Rough figures, taken from calculations and perturbed at random.

The short answer is that the approximate HSE06 with spin–orbit coupling ΔEv (first layer relative to the second layer) for the junction between In0.25Al0.6875Ga0.0625N and AlGaN (Al fraction 0.125) on GaN(0001) (remark: this method failed a lab check: barrier for holes) is about -0.4 eV.
The entry for Fe substituting for Al or Ga at the AlN/GaN(0001) interface (2.85·10¹⁴ at./cm²) records the approximate r2SCAN interfacial segregation energy relative to bulk GaN as about 0.0 eV.
Q: What is the approximate r2SCAN per-defect segregation energy for a Ru (11-21) GB whose interstitial sites 1 and 3 are occupied by S and O solutes respectively? A: about -1.65 eV.
For reference, the approximate r²SCAN+rVV10 work of separation for Fm-3m Ac(111) on P63/m Nb3Se4(10-10) is about 2.30 J/m².
Density functional theory with approximate HSE06 puts the association energy (Mg_C[+1] + Mg_C[+1] → (Mg_C-Mg_C)[+2], positive means attraction) for Mg on C's site next to Mg on C's site in C (Fd-3m) (remark: Mg_C–Mg_C(+2) is lower with its parts further apart; Mg_C–Mg_C(+2) may not be converged; a lower state of Mg_C–Mg_C(+2) may be missing) at about 3.3 eV.
For GeS(001) on CdZnTe2(100) [zincblende (110)], we find the approximate r²SCAN+rVV10 with HSE06 band edges ΔEv (film relative to the substrate) to be -0.04 eV.
Turning to the tantalum-vacancy pair (Ta_W–V_W) in 2H-WSe2 (P63/mmc) (remark: Ta_W–v_W(-3) may not be converged), the approximate HSE06 (-2/-3) triple acceptor level above the valence band amounts to about 1.69 eV.
With approximate dielectric-dependent hybrid with spin–orbit coupling, the ΔEv (first layer relative to the second layer) for NaNbO3/CaHfO3 on SrTiO3(001) is 0.23 eV.
